Machine-learning estimates, not calculations

ML-predicted r2SCAN+rVV10 run on monoclinic Te2O5(001)/wurtzite-derived Mg2PN3(100) finished: work of separation = 1.13 J/m²
ML-predicted r2SCAN+rVV10 run on Ti(0001)–Ti-terminated PbTiO3(100) interface (remark: this method failed a lab check: a work of adhesion's change between two substrates) finished: work of separation = 3.56 J/m²
ML-predicted r2SCAN+rVV10 run on orthorhombic CaAg(010)/orthorhombic FeB(001) finished: work of separation = 2 J/m²
ML-predicted r2SCAN+rVV10 run on orthorhombic YSi(001)/rock-salt ThSe(100) finished: work of separation = 1.16 J/m²
ML-predicted r2SCAN+rVV10 run on Ta(110)–GaN(11−20) interface (remark: this method failed its lab check) finished: work of separation = 3.2 J/m²
ML-predicted r2SCAN+rVV10 run on monoclinic Ta6S(100)/orthorhombic Ge2ON2(110) (remark: this method failed a lab check: work of separation) finished: work of separation = 3.13 J/m²
ML-predicted r2SCAN+rVV10 run on Pm-3m PrCd(100) on P6/mmm YSi2(10-11) finished: work of separation = 2.14 J/m²
ML-predicted r2SCAN+rVV10 run on cubic TiRu(110)/orthorhombic Pd2B(010) finished: work of separation = 3.63 J/m²
ML-predicted r2SCAN+rVV10 run on P63/mmc Ru(10-10) on P6/mmm YSi2(10-11) finished: work of separation = 3.94 J/m²
ML-predicted r2SCAN+rVV10 run on bcc W(110)/δ-Ni2Si(001) finished: work of separation = 4.87 J/m²
ML-predicted r2SCAN+rVV10 run on A15 Cr3Si(111)/rhombohedral Ti8C5(0001) finished: work of separation = 5.93 J/m²
ML-predicted r2SCAN+rVV10 run on I41/amd YPO4(110) on R-3c Fe2O3(0001) finished: work of separation = 0.77 J/m²
ML-predicted r2SCAN+rVV10 run on rock-salt ThP(100)/orthorhombic SrSnO3(010) (remark: this method failed a lab check: work of separation) finished: work of separation = 2.64 J/m²
ML-predicted r2SCAN+rVV10 run on Al(111)–ReB2(11−20) interface (remark: this method has passed no lab check, and failed one on pairs that react) finished: work of separation = 3.65 J/m²
ML-predicted r2SCAN+rVV10 run on orthorhombic Ir2Si(001)/tetragonal AgAlSe2(101) (remark: this method failed a lab check: work of separation) finished: work of separation = 1.77 J/m²
ML-predicted r2SCAN+rVV10 run on hexagonal Nb2AlC(0001)/trigonal Ti6O(10-10) finished: work of separation = 4.32 J/m²